Formula & Symmetry & System & Functional & Remark & Result \\
\hline
SnNiCdO4 & Pnma & (100) facet & ML-RPBE & - & hydrogen adsorption energy calculated with the RPBE functional -0.28 eV \\
GaAsSb (Sb fraction 0.875)/In0.125Al0.6875Ga0.1875Sb heterojunction on GaSb(001) & - & - & ML-HSE06 with spin–orbit coupling & this method failed a lab check & CBM of the second layer relative to the first layer 0.61 eV \\